ML-r2SCAN+rVV10 predicts that monolayer GaS on HfSiS has an unrelaxed separation energy per unit area of 0.3 J m⁻².

an ML model of a learned potential predicts that melt-quenched amorphous SiAsSe (atomic ratio Si:As:Se = 13:12:75) has a volumetric mass density of 3.7 g/cc.

ML-DFT (r2SCAN) predicts that Mg4Mo3Pu2 (P21/c) has a plasma frequency of 1.7 eV.

ML-r2SCAN with HSE06 band edges gives a Sr self-interstitial (Sr_i) in SiSr2 (Pnma) (at the defect's most favorable μ limit) (remark: further charges may be stable) a defect formation energy E^f for a mid-gap Fermi level of 2.0 eV.

ML-DFT (r2SCAN) gives Ca2GeMg6O12Pt (R3m) a bulk modulus B0 of 140 GPa.

ML-r2SCAN+rVV10 with HSE06 band edges predicts that boron oxide (01−11) (trigonal boria type) with a niobium(110) overlayer has an n-type barrier height of 3.2 eV.

ML-r2SCAN+U+rVV10 gives F8Ga2Ti (C2/m) a formation enthalpy of -3.0 eV/atom.

ML-DD-RSH-CAM gives the Au interstitial (Au_i) in Ga4O12Sn3 (P-1) (remark: further charges may be stable) an ε(0/-) − Ev of 4.8 eV.